{"formula": "C10H20TiN2S4", "sg": "P1", "xc": "ML-r²SCAN+rVV10", "DOS effective mass m_d* of the conduction band [mₑ]": 14.6}
{"formula": "Ba2Hf2Ir3", "sg": "Pmmn", "xc": "ML-r²SCAN", "total DOS at the Fermi energy [per eV per atom]": 0.521}
{"formula": "Au4Ga2ScTi", "sg": "P4/mmm", "xc": "ML-r²SCAN", "abs. cross section per particle volume (small sphere in water, 400–700 nm) [μm²/μm³]": 14.7}
{"formula": "AlMg2O12Sb2Tm", "sg": "P21/c", "xc": "ML-r²SCAN shifted to the HSE06 gap", "refractive index n_c at 589 nm": 1.89}
{"formula": "BaH2LiN5Na14", "sg": "Ama2", "xc": "ML-r²SCAN with spin–orbit coupling", "SOC-induced valence-band spin splitting [meV]": 0.02}
{"formula": "IrRhW2", "sg": "P4/mmm", "xc": "ML-r²SCAN", "ρ [g cm⁻³]": 18.4}
{"formula": "film of LaOCl(001) on BaTe(100)", "xc": "ML-r²SCAN+rVV10", "interfacial dipole [eV]": 0.32}
{"formula": "Ag2Ga18Mg7Ni6Y3", "sg": "P-6m2", "xc": "ML-r²SCAN", "total DOS at the Fermi energy [per eV per atom]": 0.320}
{"formula": "Ba2Cr3O8", "sg": "Pnnm", "case": "at 300 K", "xc": "ML-r²SCAN+U", "lattice thermal conductivity κ_L [W/mK]": 3.9}
{"formula": "Bi2Rh2Sr", "sg": "R-3m", "xc": "ML-r²SCAN", "interband imaginary permittivity ε″ at 5 eV": 7.47}
{"formula": "SSe2Y2", "sg": "P1", "xc": "ML-r²SCAN and r²SCAN+rVV10", "optical birefringence": 0.060}
{"formula": "AsO4Tm", "sg": "P2/c", "case": "(010) surface plane, from the bulk band edges", "xc": "ML-r²SCAN", "remark": "4f levels left out", "EA [eV]": 4.42}
{"formula": "ZnGeB", "sg": "P-3m1", "xc": "ML-r²SCAN", "λ at the reflectance dip [nm]": 501}
{"formula": "Ba3Ge6NaO20Sm3", "sg": "Ama2", "xc": "ML-r²SCAN", "hole density-of-states effective mass [mₑ]": 11.7}
{"formula": "Ba9Ta6TiZn2", "sg": "Ama2", "xc": "ML-r²SCAN", "ρ_0 × λ [×10⁻¹⁶ Ω m²]": 57.0}
{"formula": "MgSc3Ta2", "sg": "C2/m", "xc": "ML-r²SCAN", "lightness in the CIE L*a*b* color space": 79.3}